Machine-learning estimates, not calculations

| Crystal | Space group | Case | Theory | Remark | Result |
|---|---|---|---|---|---|
| diamond-cubic Ge | Fd-3m | S on Ge's site next to interstitial Li | estimated HSE | shallow levels aren't counted | charge-state transition level (+1/-1) referenced to the VBM 0.73 eV |
| c-BN | - | Oᵢ–Al_B complex | surrogate HSE | shallow levels aren't counted | charge-state transition level (0/-2) referenced to the VBM 3.99 eV |
| monoclinic Ga₂O₃ | - | Cᵢ–Zr_Ga complex | ML-HSE | shallow levels aren't counted | charge-state transition level (+2/+1) referenced to the VBM 2.73 eV |
| diamond cubic Si | Fd-3m, No. 227 | interstitial vanadium complexed with Ag at a substitutional site | ML-HSE | shallow levels aren't counted | charge-state transition level (+1/0) referenced to the VBM 0.3 eV |
| rutile TiO₂ | - | Crᵢ–La_Ti complex | estimated HSE | shallow levels aren't counted | charge-state transition level (+3/+2) referenced to the VBM 0.41 eV |
| monoclinic HfO₂ | P2₁/c, No. 14 | Beᵢ–Mo_Hf complex | ML-HSE | shallow levels aren't counted | charge-state transition level (+2/+1) referenced to the VBM 3.74 eV |
| rutile SnO₂ | P4₂/mnm, No. 136 | v_O–As_O complex | ML-predicted HSE | shallow levels aren't counted | charge-state transition level (+7/+5) referenced to the VBM 0.34 eV |
| periclase (MgO) | - | Nᵢ–Cu_Mg complex | estimated HSE | shallow levels aren't counted | charge-state transition level (-1/-2) referenced to the VBM 4.47 eV |
| C | Fd-3m | P on C's site next to interstitial K | surrogate HSE | shallow levels aren't counted | charge-state transition level (+2/+1) referenced to the VBM 3.34 eV |
| wurtzite AlN | P63mc | As on N's site next to Li on Al's site | ML-predicted HSE | shallow levels aren't counted | charge-state transition level (+1/0) referenced to the VBM 1.93 eV |
| β-Si₃N₄ | - | S_N–P_Si complex | ML-estimated HSE | shallow levels aren't counted | charge-state transition level (-2/-4) referenced to the VBM 5.49 eV |
| α-quartz SiO2 | P3221 | Li on Si's site next to Li on Si's site | ML-estimated HSE | shallow levels aren't counted | charge-state transition level (-1/-2) referenced to the VBM 3.34 eV |
| zincite (ZnO) | - | Y_Zn–Si_O complex | ML-estimated HSE | shallow levels aren't counted | charge-state transition level (+3/+2) referenced to the VBM 0.51 eV |
| 3C-SiC | - | P_C–F_Si complex | estimated HSE | shallow levels aren't counted | charge-state transition level (+2/+1) referenced to the VBM 1.12 eV |
| bixbyite In₂O₃ | Ia-3, No. 206 | Oᵢ–La_In complex | ML-predicted HSE | shallow levels aren't counted | charge-state transition level (+1/0) referenced to the VBM 1.01 eV |
| InGaZnO4 | P2/m | B on Zn's site next to interstitial F, an ordered alloy | estimated HSE | shallow levels aren't counted | charge-state transition level (+2/+1) referenced to the VBM 0.11 eV |